These calculated values have been blurred a little, so none is exact

We ran approximate HSE06 on a single Mg atom replacing B next to the N-on-B substitution in hexagonal BN and found that its binding energy (positive if they attract) (Mg_B(0) + N_B(+1) → Mg_B–N_B(+1)) is 1.88 eV.
When the C_Al-Ti_Al complex in α-Al2O3 is calculated with approximate HSE06 (remark: C_Al–Ti_Al(0) has rearranged away from the named sites), the transition level above valence band (+2/0) is 4.1 eV.
We ran approximate HSE06 on a vacancy on the O sublattice as a nearest neighbour of Ga occupying one Zn site in InGaZnO4 (P2/m) (an ordered alloy) and found that its binding energy of the pair in charge state +3 is -1.52 eV.
We ran approximate HSE06 on fluorine substituting for oxygen paired with a hydrogen interstitial in cubic Y2O3 and found that its energy of the -1/-2 transition below the conduction band bottom is -0.21 eV.
We ran approximate HSE06 on Si at a site normally held by C and F substituting for C side by side in 4H-SiC (P63mc) and found that its pair binding energy (F_C(-1) + Si_C(0) → F_C–Si_C(-1)) is 1.09 eV.
When the Ba_Hf-F_i pair in monoclinic HfO2 is calculated with approximate HSE06 (remark: Ba_Hf–F_i can rearrange into a lower defect; the host may rearrange around Ba_Hf(0); the host may rearrange around F_i(0); F_i can rearrange into a lower defect), the binding energy in the neutral charge state is 1.8 eV.
When the As_Si-C_i complex in diamond cubic Si is calculated with approximate HSE06, the charge-neutral pair binding energy is 0.97 eV.
When the Ca_Al-Hf_Al pair in wurtzite AlN is calculated with approximate HSE06, the (0/-1) level measured from the valence band maximum is 5.99 eV.
We ran approximate HSE06 on Fe on Ga's site next to Ge on Ga's site in β-Ga2O3 and found that its binding energy for all-neutral constituents is 1.09 eV.
When interstitial Mn atoms carrying total charge 0 in LaAlO3 (rhombohedral, unpaired electrons: 1) is calculated with approximate r2SCAN, the diffusion barrier (along [1 2 -1]) is 1.94 eV.
We ran approximate HSE06 on Al replacing a Ti atom paired with Nb on the Ti site in rutile (TiO2) (remark: sensitive to the host's soft mode) and found that its thermodynamic +1/0 level above the valence band is 0.26 eV.
We ran approximate HSE06 on the C_N substitutional defect and the As_N substitutional defect on neighbouring sites in wurtzite GaN and found that its CBM-referenced depth of ε(0/-1) is 1.98 eV.
We ran approximate HSE06 on the P_Si-V_Zr pair in zircon (ZrSiO4) (remark: P_Si–v_Zr can rearrange into a lower defect; v_Zr(-4) may not be converged) and found that its binding energy associated with P_Si(+1) + v_Zr(-4) → P_Si–v_Zr(-3) is 1.85 eV.
We ran approximate HSE06 on the Mg_Cu-Na_Cu complex in cuprite Cu2O and found that its complex binding energy, Mg_Cu(+1) + Na_Cu(0) → Mg_Cu–Na_Cu(+1) is 0.98 eV.
We ran approximate HSE06 on a silicon atom occupying a hafnium site beside magnesium substituting for hafnium in Hf0.5Zr0.5O2 in hafnia's polar orthorhombic form, with Hf and Zr in alternate (001) planes (remark: the host may rearrange around Mg_Hf–Si_Hf(0)) and found that its binding energy (positive if they attract) (Mg_Hf(-1) + Si_Hf(+1) → Mg_Hf–Si_Hf(0)) is 1.86 eV.
We ran approximate HSE06 on La on Zr's site next to Sc on Zr's site in m-ZrO2 (remark: the host may rearrange around La_Zr–Sc_Zr(0)) and found that its neutral binding energy is 1.26 eV.